Estimated by a model fitted to DFT

[ML-estimated r2SCAN+rVV10] La(001) on LaPO4(001) (monazite structure) (remark: this method failed a lab check: a work of adhesion's change between two substrates): ideal work of separation = 1.05 J m-2
[ML-estimated r2SCAN+rVV10] molybdenum diphosphide (010)/scandium monosilicide (001) interface: ideal work of separation = 1.95 J m-2
[ML-estimated r2SCAN+rVV10] Co2AlSi2(01-11)/ScPt3(111) interface: ideal work of separation = 3.48 J m-2
[ML-estimated r2SCAN+rVV10] V3S(110)/CaMg2Bi2(10-11) interface (remark: this method failed a lab check: work of separation): ideal work of separation = 1.25 J m-2
[ML-estimated r2SCAN+rVV10] bcc tungsten(110)/ZrCoBi(110) interface (remark: this method failed a lab check: work of separation): ideal work of separation = 4.07 J m-2
[ML-estimated r2SCAN+rVV10] palladium ditelluride (0001)/copper(100) interface: ideal work of separation = 1.77 J m-2
[ML-estimated r2SCAN+rVV10] indium bismuthide (001)/aluminum(100) interface: ideal work of separation = 0.78 J m-2
[ML-estimated r2SCAN+rVV10] Im-3m Cs(100) on I4/mmm Ba3In2O6(001) (remark: this method failed a lab check: work of separation): ideal work of separation = 0.39 J m-2
[ML-estimated r2SCAN+rVV10] scandium arsenide (100)/Zr5Te4(110) interface: ideal work of separation = 1.05 J m-2
[ML-estimated r2SCAN+rVV10] ThRh3(111)/LaNi2(111) interface: ideal work of separation = 3.06 J m-2
[ML-estimated r2SCAN+rVV10] zirconium silicon sulfide (001)/bismuth metasilicate (100) interface (remark: this method failed a lab check: work of separation): ideal work of separation = 0.64 J m-2
[ML-estimated r2SCAN+rVV10] ruthenium aluminide (110)/copper gallium sulfide (101) interface (remark: this method failed a lab check: work of separation): ideal work of separation = 1.81 J m-2
[ML-estimated r2SCAN+rVV10] Nb2AlC(0001)/TiRe(100) interface: ideal work of separation = 5.68 J m-2
[ML-estimated r2SCAN+rVV10] scandium chloride (0001)/titanium dioxide (101) (P4_2/mnm) interface: ideal work of separation = 0.24 J m-2
[ML-estimated r2SCAN+rVV10] C2/m TaSb2(001) on Fm-3m RbH(110) (remark: this method failed a lab check: work of separation): ideal work of separation = 0.92 J m-2
[ML-estimated r2SCAN+rVV10] yttrium nitride (100)/rubidium calcium fluoride (110) interface: ideal work of separation = 0.54 J m-2
[ML-estimated r2SCAN+rVV10] Pd3Sn(100)/lanthanum copper oxyselenide (102) interface (remark: this method failed a lab check: work of separation): ideal work of separation = 1.7 J m-2
[ML-estimated r2SCAN+rVV10] TaMoN(001)/NdGa2(10-11) interface: ideal work of separation = 1.68 J m-2
[ML-estimated r2SCAN+rVV10] YPt3(100)/calcium(100) interface: ideal work of separation = 3.55 J m-2
[ML-estimated r2SCAN+rVV10] platinum(100)/zinc monoantimonide (100) interface (remark: this method failed a lab check: work of separation): ideal work of separation = 3.28 J m-2
[ML-estimated r2SCAN+rVV10] lithium orthoniobate (110)/barium zirconate (110) interface: ideal work of separation = 0.9 J m-2
[ML-estimated r2SCAN+rVV10] Pm-3m Ba3SnO(100) on Fm-3m Cu(100): ideal work of separation = 1.75 J m-2
[ML-estimated r2SCAN+rVV10] LaRh(010)/CaMg2Sb2(0001) interface (remark: this method failed a lab check: work of separation): ideal work of separation = 1.19 J m-2
[ML-estimated r2SCAN+rVV10] niobium disilicide (10-10)/HgCdTe2(100) [zincblende (110)] interface (remark: this method failed a lab check: work of separation): ideal work of separation = 1.58 J m-2
[ML-estimated r2SCAN+rVV10] niobium diselenide (0001)/SrNb4O6(001) interface: ideal work of separation = 1.49 J m-2
[ML-estimated r2SCAN+rVV10] Fm-3m DyH2(110) on C2/m BaBiO3(111) (remark: this method failed a lab check: work of separation): ideal work of separation = 3.12 J m-2
[ML-estimated r2SCAN+rVV10] Mo2GaC(0001)/calcium iodide (0001) interface (remark: this method failed a lab check: work of separation): ideal work of separation = 0.35 J m-2
[ML-estimated r2SCAN+rVV10] Pm-3m TiRu(100) on Cmcm CaAg(001): ideal work of separation = 2.58 J m-2
[ML-estimated r2SCAN+rVV10] tungsten trioxide (001)/rhodium(III) oxide (100) interface: ideal work of separation = 1.06 J m-2
[ML-estimated r2SCAN+rVV10] Pd3S(001)/ScNiBi(110) interface (remark: this method failed a lab check: work of separation): ideal work of separation = 2.3 J m-2
[ML-estimated r2SCAN+rVV10] beryllium(0001)/calcium molybdate (001) (remark: this method failed a lab check: a work of adhesion's change between two substrates): ideal work of separation = 0.51 J m-2
[ML-estimated r2SCAN+rVV10] ruthenium(10-11)/Ag3Sn(001) interface: ideal work of separation = 3.21 J m-2